orthorhombic Nd4Zn11InCu4Ni10 (Cmm2, #35)
functional: ML-DFT-r2SCAN
absorption of a small sphere in water (400 to 700 nm): 18.7 μm²/μm³